## amorphous MgO on SiGe3
ML-r2SCAN with hybrid band edges results
remark: a learned potential made the glass; this method failed a lab check
conduction-band offset (MgO minus SiGe3): 2.0 eV

## amorphous Ga0.6Be0.4O0.79N0.34 on 4H-SiC
ML-r2SCAN with hybrid band edges results
remark: a learned potential made the glass; this method failed a lab check
conduction-band offset (Ga0.6Be0.4O0.79N0.34 minus 4H-SiC): -0.5 eV

## GaN/amorphous Zn0.7Si0.3O1.3 interface
ML-r2SCAN with hybrid band edges results
remark: a learned potential made the glass; this method failed a lab check
conduction-band offset (Zn0.7Si0.3O1.3 minus GaN): 1.0 eV

## amorphous Ge0.8Nb0.2O2.1 on 4H-SiC
ML-r2SCAN with hybrid band edges results
remark: a learned potential made the glass; this method failed a lab check
conduction-band offset (Ge0.8Nb0.2O2.1 minus 4H-SiC): 0.4 eV

## amorphous Hf2Fe2O7 on GaN
ML-r2SCAN with hybrid band edges results
remark: a learned potential made the glass; this method failed a lab check
conduction-band offset (Hf2Fe2O7 minus GaN): 1.3 eV

## Ga2AsP/amorphous Ta0.6La0.4O1.8N0.2 interface
ML-r2SCAN with hybrid band edges results
remark: a learned potential made the glass; this method failed a lab check
conduction-band offset (Ta0.6La0.4O1.8N0.2 minus Ga2AsP): 1.1 eV

## 1L-MoS2/amorphous Zr0.9Al0.1O1.95 interface
ML-r2SCAN with hybrid band edges results
remark: a learned potential made the glass; this method failed a lab check
conduction-band offset (Zr0.9Al0.1O1.95 minus MoS2): 1.9 eV

## 1L-MoS2/amorphous In0.8Y0.2O1.5 interface
ML-r2SCAN with hybrid band edges results
remark: a learned potential made the glass; this method failed a lab check
conduction-band offset (In0.8Y0.2O1.5 minus MoS2): -0.1 eV

## GaN/amorphous Si0.6Er0.4O1.8 interface
ML-r2SCAN with hybrid band edges results
remark: a learned potential made the glass; this method failed a lab check; 4f levels left out
conduction-band offset (Si0.6Er0.4O1.8 minus GaN): 3.1 eV

## amorphous Sc0.6Ga0.4O1.5 on GaN
ML-r2SCAN with hybrid band edges results
remark: a learned potential made the glass; this method failed a lab check
conduction-band offset (Sc0.6Ga0.4O1.5 minus GaN): 1.3 eV

## GaN/amorphous Nb0.6Hf0.4O2.3 interface
ML-r2SCAN with hybrid band edges results
remark: a learned potential made the glass; this method failed a lab check
conduction-band offset (Nb0.6Hf0.4O2.3 minus GaN): 1.0 eV

## Ge/amorphous Zr0.9La0.1O1.67N0.19 interface
ML-r2SCAN with hybrid band edges results
remark: a learned potential made the glass; this method failed a lab check
conduction-band offset (Zr0.9La0.1O1.67N0.19 minus Ge): 1.9 eV

## 1L-WSe2/amorphous Sc2Sn2O7 interface
ML-r2SCAN with hybrid band edges results
remark: a learned potential made the glass; this method failed a lab check
conduction-band offset (Sc2Sn2O7 minus WSe2): -0.3 eV

## 1L-WSe2/amorphous Hf0.9Al0.1O1.19N0.51 interface
ML-r2SCAN with hybrid band edges results
remark: a learned potential made the glass; this method failed a lab check
conduction-band offset (Hf0.9Al0.1O1.19N0.51 minus WSe2): 1.2 eV

## GaN/amorphous B0.6Nb0.4O1.9 interface
ML-r2SCAN with hybrid band edges results
remark: a learned potential made the glass; this method failed a lab check
conduction-band offset (B0.6Nb0.4O1.9 minus GaN): 1.4 eV

## GaN/amorphous C0.8Be0.2O1.8 interface
ML-r2SCAN with hybrid band edges results
remark: a learned potential made the glass; this method failed a lab check
conduction-band offset (C0.8Be0.2O1.8 minus GaN): 4.1 eV

## 4H-SiC/amorphous Al0.8Er0.2O1.5 interface
ML-r2SCAN with hybrid band edges results
remark: a learned potential made the glass; this method failed a lab check; 4f levels left out
conduction-band offset (Al0.8Er0.2O1.5 minus 4H-SiC): 0.9 eV

## amorphous Sm2O3 on monolayer MoS2
ML-r2SCAN with hybrid band edges results
remark: a learned potential made the glass; this method failed a lab check; 4f levels left out
conduction-band offset (Sm2O3 minus MoS2): 3.2 eV

## amorphous B0.8Hf0.2O0.97N0.42 on 4H-SiC
ML-r2SCAN with hybrid band edges results
remark: a learned potential made the glass; this method failed a lab check
conduction-band offset (B0.8Hf0.2O0.97N0.42 minus 4H-SiC): 2.3 eV

## InP/amorphous Ge0.7In0.3O1.85 interface
ML-r2SCAN with hybrid band edges results
remark: a learned potential made the glass; this method failed a lab check
conduction-band offset (Ge0.7In0.3O1.85 minus InP): 0.5 eV

## GaN/amorphous Ga2Ti2O7 interface
ML-r2SCAN with hybrid band edges results
remark: a learned potential made the glass; this method failed a lab check
conduction-band offset (Ga2Ti2O7 minus GaN): 1.1 eV

## Si/amorphous AlTmN2 interface
ML-r2SCAN with hybrid band edges results
remark: a learned potential made the glass; this method failed a lab check; 4f levels left out
conduction-band offset (AlTmN2 minus Si): 0.8 eV

## 4H-SiC/amorphous Si2Y2O7 interface
ML-r2SCAN with hybrid band edges results
remark: a learned potential made the glass; this method failed a lab check
conduction-band offset (Si2Y2O7 minus 4H-SiC): 1.6 eV

## GaN/amorphous Hf0.7Zr0.3O2 interface
ML-r2SCAN with hybrid band edges results
remark: a learned potential made the glass; this method failed a lab check
conduction-band offset (Hf0.7Zr0.3O2 minus GaN): 1.7 eV

## GaN/amorphous Ta2Zr2O9 interface
ML-r2SCAN with hybrid band edges results
remark: a learned potential made the glass; this method failed a lab check
conduction-band offset (Ta2Zr2O9 minus GaN): 1.3 eV

## Si3Ge/amorphous Si0.9B0.1O1.19N0.51 interface
ML-r2SCAN with hybrid band edges results
remark: a learned potential made the glass; this method failed a lab check
conduction-band offset (Si0.9B0.1O1.19N0.51 minus Si3Ge): 3.0 eV

## 4H-SiC/amorphous Mg0.5Hf0.5O0.91N0.39 interface
ML-r2SCAN with hybrid band edges results
remark: a learned potential made the glass; this method failed a lab check
conduction-band offset (Mg0.5Hf0.5O0.91N0.39 minus 4H-SiC): 0.1 eV

## InGaAs2/amorphous Er2Si2O7 interface
ML-r2SCAN with hybrid band edges results
remark: a learned potential made the glass; this method failed a lab check; 4f levels left out
conduction-band offset (Er2Si2O7 minus InGaAs2): 3.6 eV

## 1L-WSe2/amorphous GaYO3 interface
ML-r2SCAN with hybrid band edges results
remark: a learned potential made the glass; this method failed a lab check
conduction-band offset (GaYO3 minus WSe2): 1.3 eV

## GaN/amorphous Er0.5Ho0.5O0.6N0.6 interface
ML-r2SCAN with hybrid band edges results
remark: a learned potential made the glass; this method failed a lab check; 4f levels left out
conduction-band offset (Er0.5Ho0.5O0.6N0.6 minus GaN): 0.5 eV

## GaAs/amorphous Ba0.7La0.3O1.15 interface
ML-r2SCAN with hybrid band edges results
remark: a learned potential made the glass; this method failed a lab check
conduction-band offset (Ba0.7La0.3O1.15 minus GaAs): 1.2 eV

## 1L-WSe2/amorphous Si2Dy2O7 interface
ML-r2SCAN with hybrid band edges results
remark: a learned potential made the glass; this method failed a lab check; 4f levels left out
conduction-band offset (Si2Dy2O7 minus WSe2): 2.2 eV